Surrogate-model predictions for materials that may not exist (not calculations):

We ran ML-r2SCAN+U on CaLaCrTiO6 (P21) and found that its CBM effective mass is 1.36 m₀.